Formula	Functional	Remark	Mass density (ρ) [g/cm^3]
amorphous Fe₀.₆Nb₀.₂₄B₀.₁₆	ML-r2SCAN	a learned potential made the glass	7.78
amorphous Fe₀.₅₉Co₀.₂₅Ta₀.₁₆	ML-r2SCAN	a learned potential made the glass	10.10